Estimated by a model fitted to DFT

At the estimated r2SCAN+rVV10 level, SrZn$_{2}$As$_{2}$(0001) with a Tl(0001) overlayer (remark: this method failed a lab check: work of separation) shows a work of separation of 0.8 J/m2. At the estimated r2SCAN+rVV10 level, BaTe$_{2}$(112) with an AlInP$_{2}$(100) [zincblende (110)] overlayer shows a work of separation of 0.7 J/m2. According to estimated r2SCAN+rVV10, SrF$_{2}$(111) with a Ta$_{2}$GaC(0001) overlayer (remark: this method failed a lab check: work of separation) has a work of separation of 0.6 J/m2. According to estimated r2SCAN+rVV10, SrAg$_{5}$(10$\bar{1}$0) with an Ag$_{3}$Sn(021) overlayer has a work of separation of 1.9 J/m2. According to estimated r2SCAN+rVV10, VN(100) with a CuTe(001) overlayer has a work of separation of 0.6 J/m2. According to estimated r2SCAN+rVV10, Nb$_{2}$C(100) with a CuSe$_{2}$(010) overlayer has a work of separation of 3.7 J/m2. At the estimated r2SCAN+rVV10 level, LuRh$_{2}$(110) with a MgPd(110) overlayer shows a work of separation of 3 J/m2. At the estimated r2SCAN+rVV10 level, CuGaSe$_{2}$(110) with a Zr$_{5}$Te$_{4}$(100) overlayer (remark: this method failed a lab check: work of separation) shows a work of separation of 0.9 J/m2. At the estimated r2SCAN+rVV10 level, Au(110) with a Ta$_{2}$C(10$\bar{1}$0) overlayer shows a work of separation of 4.4 J/m2. According to estimated r2SCAN+rVV10, the Cu(001)/SrVO$_{3}$(110) interface (remark: this method has passed no lab check, and failed one on pairs that react) has a work of separation of 1.2 J/m2. At the estimated r2SCAN+rVV10 level, SrV$_{2}$O$_{6}$(100) with a hexagonal C(0001) overlayer (remark: this method failed a lab check: work of separation) shows a work of separation of 0.3 J/m2. According to estimated r2SCAN+rVV10, Hf$_{2}$Si(211) with a Na(110) overlayer has a work of separation of 1.2 J/m2. According to estimated r2SCAN+rVV10, Ni$_{2}$In$_{3}$(01$\bar{1}$1) with a Co$_{2}$MnGa(100) overlayer has a work of separation of 3 J/m2. According to estimated r2SCAN+rVV10, Li$_{3}$PO$_{4}$(100) with an YZn(110) overlayer (remark: this method failed a lab check: work of separation) has a work of separation of 1.2 J/m2. At the estimated r2SCAN+rVV10 level, AlO$_{2}$H(100) with a ZrIr$_{3}$(100) overlayer (remark: this method failed a lab check: work of separation) shows a work of separation of 1.3 J/m2. According to estimated r2SCAN+rVV10, Cu$_{3}$VSe$_{4}$(110) with a Pt$_{2}$Si(112) overlayer (remark: this method failed a lab check: work of separation) has a work of separation of 1.2 J/m2. According to estimated r2SCAN+rVV10, Au(111) with a Na(110) overlayer has a work of separation of 1.7 J/m2. According to estimated r2SCAN+rVV10, TaRu(111) with a Pd$_{3}$Te$_{2}$(110) overlayer has a work of separation of 3.7 J/m2. At the estimated r2SCAN+rVV10 level, TaB(010) with a TaC(100) overlayer shows a work of separation of 6.2 J/m2. According to estimated r2SCAN+rVV10, Ni$_{2}$B(101) with a FeAl$_{6}$(001) overlayer has a work of separation of 4.1 J/m2. According to estimated r2SCAN+rVV10, MoSe$_{2}$(0001) with a TlInS$_{2}$(0001) overlayer has a work of separation of 0.2 J/m2. According to estimated r2SCAN+rVV10, cubic La$_{2}$O$_{3}$(110) with a HfGe$_{2}$(021) overlayer (remark: this method failed a lab check: work of separation) has a work of separation of 1 J/m2. According to estimated r2SCAN+rVV10, Ca$_{4}$Al$_{6}$O$_{13}$(100) with a FeRh(100) overlayer (remark: this method failed a lab check: work of separation) has a work of separation of 1.6 J/m2. At the estimated r2SCAN+rVV10 level, P42/mnm TaO2(110) on Fm-3m Al(100) shows a work of separation of 1.8 J/m2. According to estimated r2SCAN+rVV10, P63/mmc Ti3Al(0001) on Fm-3m Ba2MgWO6(111) (remark: this method failed a lab check: work of separation) has a work of separation of 1.8 J/m2. According to estimated r2SCAN+rVV10, I4/m Nb4N5(100) on R-3m PtCoO2(01-12) has a work of separation of 2.1 J/m2. At the estimated r2SCAN+rVV10 level, W$_{2}$C(101) with a HoHg(100) overlayer shows a work of separation of 4 J/m2. At the estimated r2SCAN+rVV10 level, Fm-3m Pt(100) on P63/mmc Mg(0001) shows a work of separation of 4.5 J/m2. According to estimated r2SCAN+rVV10, HfSiS(001) with a Mo$_{3}$Si(100) overlayer has a work of separation of 1.9 J/m2. At the estimated r2SCAN+rVV10 level, PaAs(100) with an In(001) overlayer shows a work of separation of 1.1 J/m2. At the estimated r2SCAN+rVV10 level, hexagonal Co(0001) with a Hf$_{3}$Ge$_{2}$(111) overlayer shows a work of separation of 3.6 J/m2. At the estimated r2SCAN+rVV10 level, CoPt(100) with a TiSi(210) overlayer shows a work of separation of 4 J/m2.